Properties predicted by machine learning for materials that may not exist (not calculations)

orthorhombic LaPtGa₂ (Cmcm, orthorhombic); ML-r²SCAN; bulk modulus: 95 GPa
cubic Li₂MgGe (F4̄3m, cubic); ML-r2SCAN+rVV10; bulk modulus: 46 GPa
monoclinic Bi₄Lu₇TlO₁₈ (P2, monoclinic); ML-r2SCAN+U; bulk modulus: 100 GPa
C5H11CoNO7S (P21); ML-r2SCAN+rVV10; bulk modulus: 27 GPa